Surrogate-model predictions

crystal, space group, case, functional, result
2H-tungsten(IV) sulfide, No. 194, N_i–H_i complex, ML-HSE06 hybrid DFT, binding energy (positive if they attract) (H_i(+1) + N_i(-1) → H_i–N_i(0)) 2.6 eV
cubic scandium sesquioxide, -, Ni_i–La_Sc complex, ML-HSE06 hybrid DFT, binding energy (positive if they attract) (La_Sc(0) + Ni_i(-2) → La_Sc–Ni_i(-2)) 0.6 eV
wurtzite GaN, P63mc, O on N's site next to interstitial O, surrogate HSE06 hybrid DFT, binding energy (positive if they attract) (between neutral defects) 1.36 eV
quartz (silicon(IV) oxide), No. 154, Lu_Si–Ca_Si complex, estimated HSE06 hybrid DFT, binding energy (positive if they attract) (Ca_Si(+1) + Lu_Si(0) → Ca_Si–Lu_Si(+1)) 2.1 eV